Learned estimates of DFT results for real and hypothetical materials

We ran ML-HSE06 on a N-site vacancy in Ca4P6N12S in No. 217 (remark: further charges may be stable) and found that its transition level above valence band (0/-1) is 3.23 eV.
We ran ML-r²SCAN with HSE06 band edges on Mg vacancy in Li2MgGeO4 in Pc (remark: further charges may be stable) and found that its transition level above valence band (0/-1) is 2.00 eV.